Surrogate-model predictions

{"formula": "Cu2O", "sg": "Pn-3m", "case": "In migration by the interstitial mechanism, cuprite, charge +3", "xc": "ML-r2SCAN", "migration barrier [eV]": 0.58}
{"formula": "alpha-Al2O3", "sg": "R-3c", "case": "C on O's site next to Fe on Al's site", "xc": "ML-predicted HSE06", "remark": "shallow levels aren't counted", "transition level above valence band (-2/-3) [eV]": 5.89}
{"formula": "HfO2", "sg": "Pca21", "case": "Si on Hf's site next to interstitial F", "xc": "estimated HSE06", "remark": "shallow levels aren't counted", "transition level above valence band (0/-1) [eV]": 1.35}
{"formula": "CdTe", "sg": "F-43m", "case": "Hf migration by the interstitial mechanism, zinc-blende, charge +3", "xc": "estimated r2SCAN", "migration barrier [eV]": 1.37}
{"formula": "wurtzite aluminum nitride", "sg": "P63mc", "case": "defect pair of In on the Al site and C on the N site (In_Al–C_N)", "xc": "estimated HSE06", "binding energy (positive if they attract) (C_N(+1) + In_Al(0) → C_N–In_Al(+1)) [eV]": 0.32}
{"formula": "β-gallium oxide", "case": "diffusion of interstitial Pd, +3 charge state", "xc": "estimated HSE06", "migration barrier [eV]": 0.93}
{"formula": "argutite (germanium dioxide)", "case": "defect pair of the Na interstitial and a Ge vacancy (Na_i–V_Ge)", "xc": "ML-predicted HSE06", "binding energy (positive if they attract) (v_Ge(0) + Na_i(+1) → v_Ge–Na_i(+1)) [eV]": 1.38}
{"formula": "tetragonal zirconia", "case": "diffusion of interstitial Sn, +4 charge state", "xc": "ML-estimated r2SCAN", "migration barrier [eV]": 2.61}
{"formula": "diamond cubic silicon", "case": "defect pair of the vanadium interstitial and substitutional Sc", "xc": "ML-predicted HSE06", "remark": "shallow levels aren't counted", "transition level below conduction band (+2/+1) [eV]": 1.1}
{"formula": "hexagonal gallium nitride", "case": "defect pair of a Ga vacancy and Hf on the Ga site (V_Ga–Hf_Ga)", "xc": "ML-predicted HSE06", "binding energy (positive if they attract) (Hf_Ga(+1) + v_Ga(-3) → Hf_Ga–v_Ga(-2)) [eV]": 1.88}
{"formula": "tetragonal SrTiO3", "sg": "I4/mcm", "case": "Br on O's site next to Nb on Ti's site", "xc": "ML-HSE06", "remark": "shallow levels aren't counted", "transition level above valence band (+5/+4) [eV]": 0.37}
{"formula": "β-silicon nitride", "case": "defect pair of a N vacancy and S on the N site (V_N–S_N)", "xc": "ML-predicted HSE06", "binding energy (positive if they attract) (between neutral defects) [eV]": 3.32}
{"formula": "zinc-blende Si0.5Ge0.5", "sg": "F-43m", "case": "defect pair of a Ge-on-Si antisite and C on the Si site (Ge_Si–C_Si), an ordered alloy", "xc": "surrogate HSE06", "binding energy (positive if they attract) (between neutral defects) [eV]": 0.08}
{"formula": "4H-silicon carbide", "case": "defect pair of Ga on the Si site and Bi on the C site (Ga_Si–Bi_C)", "xc": "ML-HSE06", "binding energy (positive if they attract) (Bi_C(-1) + Ga_Si(-1) → Bi_C–Ga_Si(-2)) [eV]": -0.29}
{"formula": "zircon-type hafnium silicate", "case": "defect pair of Sr on the Hf site and Fe on the Hf site (Sr_Hf–Fe_Hf)", "xc": "estimated HSE06", "remark": "shallow levels aren't counted", "transition level above valence band (-1/-2) [eV]": 1.47}
{"formula": "zinc-blende ZnTe", "case": "diffusion of interstitial vanadium, +3 charge state", "xc": "ML-predicted r2SCAN", "migration barrier [eV]": 1.28}
{"formula": "cubic yttrium oxide", "case": "defect pair of C on the O site and Al on the Y site (C_O–Al_Y)", "xc": "ML-predicted HSE06", "binding energy (positive if they attract) (Al_Y(0) + C_O(0) → Al_Y–C_O(0)) [eV]": 1.39}
{"formula": "zinc-blende gallium phosphide", "sg": "F-43m", "case": "defect pair of a Ga vacancy and Se on the P site (V_Ga–Se_P)", "xc": "estimated HSE06", "binding energy (positive if they attract) (Se_P(+1) + v_Ga(-3) → Se_P–v_Ga(-2)) [eV]": 1.75}
{"formula": "LaAlO3", "sg": "R-3c", "case": "Au migration by the interstitial mechanism, rhombohedral, charge +1", "xc": "ML-HSE06", "migration barrier [eV]": 1.12}
{"formula": "2H-molybdenum disulfide", "sg": "P63/mmc", "case": "defect pair of the vanadium interstitial and Ti on the Mo site", "xc": "ML-HSE06", "remark": "shallow levels aren't counted", "transition level above valence band (+1/0) [eV]": 0.07}
{"formula": "2H-tungsten diselenide", "case": "defect pair of Mg on the W site and Al on the W site (Mg_W–Al_W)", "xc": "ML-HSE06", "binding energy (positive if they attract) (between neutral defects) [eV]": 1.01}
{"formula": "cubic diamond (carbon)", "case": "defect pair of substitutional Na and substitutional Be (Na_C–Be_C)", "xc": "surrogate HSE06", "binding energy (positive if they attract) (Be_C(-1) + Na_C(-1) → Be_C–Na_C(-2)) [eV]": 4.3}
{"formula": "InGaZnO4", "sg": "P2/m", "case": "Li on Zn's site next to Zr on Ga's site, an ordered alloy", "xc": "surrogate HSE06", "binding energy (positive if they attract) (between neutral defects) [eV]": 2.9}
{"formula": "hexagonal lanthanum oxide", "case": "defect pair of Zn on the La site and W on the La site (Zn_La–W_La)", "xc": "ML-estimated HSE06", "binding energy (positive if they attract) (W_La(-2) + Zn_La(-1) → W_La–Zn_La(-3)) [eV]": 0.3}